Machine-learning estimates, not calculations

When N-ended Ta₂N(1̄21̄1) (ε-Fe2N type) with a TiAl(101) overlayer is calculated with ML-predicted r2SCAN+rVV10 (remark: this method has passed no lab check, and failed one on pairs that react), the interfacial cleavage energy is 3.89 J/m2. We ran ML-predicted r2SCAN+rVV10 on the SrTiO₃(100)/SrSb₂O₆(101̄2) interface and found that its work of separation (WoS) is 1.35 J/m2. When Mo₂C(110) (ζ-Fe2N type) with a Cu₃Au(111) overlayer is calculated with ML-predicted r2SCAN+rVV10 (remark: this method has passed no lab check, and failed one on pairs that react), the interfacial cleavage energy is 3.27 J/m2. When the TbHg(100)/t-ZrO₂(100) interface is calculated with ML-predicted r2SCAN+rVV10 (remark: this method failed a lab check: work of separation), the work of separation (WoS) is 1.99 J/m2. When the KErTe₂(101̄4)/SrSi₆N₈(100) interface is calculated with ML-predicted r2SCAN+rVV10, the work of separation (WoS) is 1.31 J/m2. We ran ML-predicted r2SCAN+rVV10 on the NbO(110)/SnF₃(100) interface (remark: this method failed a lab check: work of separation) and found that its work of separation (WoS) is 2.49 J/m2. When Pm-3m MgPd(110) on P-3m1 SrMg2N2(0001) is calculated with ML-predicted r2SCAN+rVV10 (remark: this method failed a lab check: work of separation), the work of separation (WoS) is 1.33 J/m2. When the NiAl(110)/CsPbF₃(110) interface is calculated with ML-predicted r2SCAN+rVV10 (remark: this method failed a lab check: work of separation), the work of separation (WoS) is 0.83 J/m2. When the In(110)/ZrTe(112̄0) interface is calculated with ML-predicted r2SCAN+rVV10, the work of separation (WoS) is 1.35 J/m2. We ran ML-predicted r2SCAN+rVV10 on R-3m PdCoO2(0001) on Pnma SrCO3(100) (remark: this method failed a lab check: work of separation) and found that its work of separation (WoS) is 1.27 J/m2. When the Ti₃Al(0001)/BaNbO₃(100) interface is calculated with ML-predicted r2SCAN+rVV10, the work of separation (WoS) is 2.74 J/m2. We ran ML-predicted r2SCAN+rVV10 on the V₂AlC(0001)/LiAlSi(100) interface (remark: this method failed a lab check: work of separation) and found that its work of separation (WoS) is 3.66 J/m2.